Estimates, from a fitted model

# ML-estimated nanoindentation hardness [GPa]; ML-estimated modulus of compression [gigapascals]; ML-estimated Debye temperature Θ_D [K]; ML-estimated volume per atom [Å³ per atom]; ML-estimated thermal conductivity [W/(m K)]
VRuN₂ = 14.5 276 576 9.53 23
Ta₂.₃Mn₀.₇ (P6₃/mmc, No. 194) = 8.9 221 299 16.55 19
Ir₀.₉Pt₀.₁ = 2.32 337 364 14.22 80
HfZrTaTiVC5 = 28.3 248 602 11.31 15
Mo9P4 = 11.0 250 442 14.21 14
Sc₂Sn₂O₇ = 14.3 206 600 11.59 3.3
SrLuCuO₃ = 5.9 107 321 15.28 2.8
HgPrCuS₃ = 2.00 61 232 21.6 0.69
Hf5B6 (Cmmm) = 22.4 214 531 12.11 49
CoMg₈Y₂ = 2.37 46.3 329 23.5 18
ReHO₄ = 2.35 18.9 215 13.43 2.6
Ru₂Pb = 3.37 162 200 16.92 8
Fe2Se = 3.78 79 259 14.73 4.5
Ba₃Nb₂NiAs₄S₁₅ = 2.00 32.3 235 23.9 0.74
TbNi₃B = 6.8 149 367 12.45 23
In₀.₉B₀.₁As = 3.97 66 250 26.2 5.4
Zr2C = 7.8 138 397 16.96 33
ReSnS = 4.46 107 286 19.22 5.3
BaGa2SnS6 = 3.78 38.1 251 24.4 0.9
TmSb₁₃ = 1.36 44.6 197 29.7 7.9
NbPRu = 9.1 238 452 14.06 10
ErTiB₄ = 19.3 211 830 10.09 60
Ge₃Mo₇ = 9.7 241 497 15.04 22
K₃SbTeO₆ = 2.42 43.4 299 16.66 1.2
Cu₀.₀₉₆Co₀.₈₆₄Fe₀.₀₁₅Ni₀.₀₂₉SbS₀.₉₉₆ = 7.5 107 363 17.58 3.5
Mn₂GaSi = 5.9 114 449 13.43 10
Sc₃Mn₂Rh₆ (Pnma, No. 62) = 5.2 165 320 15.61 19
LaB = 4.81 64 297 20.8 19
BrCo = 1.23 23.3 168 21.9 3.0